Surrogate-model predictions

With surrogate r²SCAN+rVV10, we obtain for the Ta2C (01-11)/NbRu (101) interface a work of separation W_sep of 4.44 J m-2.

With surrogate r²SCAN+rVV10, we obtain for a Cd (0001) coating on Al-ended Ti2AlC (0001) (remark: this method has passed no lab check, and failed one on pairs that react) a work of separation W_sep of 1.39 J m-2.

Calculations on the BaCl2 (001)/zinc-blende BN (110) interface with surrogate r²SCAN+rVV10 yield a work of separation W_sep of 0.33 J m-2.

Calculations on the ZnSiO3 (100)/WS2 (0001) interface with surrogate r²SCAN+rVV10 yield a work of separation W_sep of 0.41 J m-2.